Machine-learning estimates, not calculations

Pm-3m ScPt(110) on Cmc21 HfGeTe4(010) / ML-r2SCAN+rVV10 (remark: this method failed a lab check: work of separation) / interfacial work of separation: 0.98 J/m2
Pm-3m TmTl(110) on P42/mnm RuO2(100) / ML-r2SCAN+rVV10 / interfacial work of separation: 3.76 J/m2
Ni$_2$Si(101)/RbO(011) / ML-r2SCAN+rVV10 (remark: this method failed a lab check: work of separation) / interfacial work of separation: 0.67 J/m2
NiAl(110) on Al-terminated Ti$_3$AlC$_2$(0001) (312 MAX type) / ML-r2SCAN+rVV10 (remark: this method has passed no lab check, and failed one on pairs that react) / interfacial work of separation: 2.85 J/m2
Hf(0001) on ThO2(111) (fluorite structure) / ML-r2SCAN+rVV10 (remark: this method failed a lab check: a work of adhesion's change between two substrates) / interfacial work of separation: 1.64 J/m2
Ni(111) on Sr-ended SrVO3(001) (cubic perovskite structure) / ML-r2SCAN+rVV10 (remark: this method has passed no lab check, and failed one on pairs that react) / interfacial work of separation: 1.31 J/m2
Fd-3m MgAl2O4(100) on P-4m2 InGaAs2(100) [zincblende (110)] / ML-r2SCAN+rVV10 / interfacial work of separation: 1.17 J/m2
Fm-3m Rh2P(110) on R-3c LaAlO3(11-20) / ML-r2SCAN+rVV10 (remark: this method failed a lab check: work of separation) / interfacial work of separation: 1.3 J/m2
Pd(100)/Bi$_{12}$SiO$_{20}$(110) / ML-r2SCAN+rVV10 (remark: this method failed a lab check: work of separation) / interfacial work of separation: 1.32 J/m2
Pm-3m TiTc(111) on I4/mmm Pa(110) / ML-r2SCAN+rVV10 / interfacial work of separation: 5.28 J/m2
VB(010)/ZnGa$_2$Te$_4$(100) / ML-r2SCAN+rVV10 (remark: this method failed a lab check: work of separation) / interfacial work of separation: 2.29 J/m2
Cs2PtCl6(111)/MnTe(0001) junction / ML-r2SCAN+rVV10 / interfacial work of separation: 0.18 J/m2
ErSb(100)/RbH(100) / ML-r2SCAN+rVV10 (remark: this method failed a lab check: work of separation) / interfacial work of separation: 0.65 J/m2
TiSe$_2$(0001)/Ti$_8$C$_5$(0001) / ML-r2SCAN+rVV10 / interfacial work of separation: 2.95 J/m2
Tl(0001) on Ga$_2$O$_3$(010) (β-gallia structure) / ML-r2SCAN+rVV10 (remark: this method failed a lab check: a work of adhesion's change between two substrates) / interfacial work of separation: 0.92 J/m2
Ti(10-10)/RhSi(100) / ML-r2SCAN+rVV10 / interfacial work of separation: 4.03 J/m2